{"formula": "orthorhombic Lu3ScSe6", "sg": "Cmc2_1", "xc": "ML-r2SCAN+SOC", "Eg (r2SCAN+SOC) [eV]": 1.59}
{"formula": "Ra3Lu2MoO9", "sg": "P-3m1", "xc": "ML-r2SCAN+SOC", "Eg (r2SCAN+SOC) [eV]": 1.98}
{"formula": "CuInHfTe3", "sg": "P21/m", "xc": "ML-r2SCAN+SOC", "Eg (r2SCAN+SOC) [eV]": 0.08}
{"formula": "tetragonal Tl2GeI2Br2", "sg": "I4/mmm", "xc": "ML-r2SCAN+SOC", "Eg (r2SCAN+SOC) [eV]": 1.19}
{"formula": "trigonal KNaZnSiSe4", "sg": "P-3m1", "xc": "ML-r2SCAN+SOC", "Eg (r2SCAN+SOC) [eV]": 2.37}
{"formula": "orthorhombic Zr2N2O", "sg": "Immm", "xc": "ML-r2SCAN+SOC", "Eg (r2SCAN+SOC) [eV]": 2.15}
{"formula": "Cd3TeS2", "sg": "Cc", "xc": "ML-r2SCAN+SOC", "Eg (r2SCAN+SOC) [eV]": 1.14}
{"formula": "orthorhombic BaYAgTe2Se", "sg": "Cmcm", "xc": "ML-r2SCAN+SOC", "Eg (r2SCAN+SOC) [eV]": 1.01}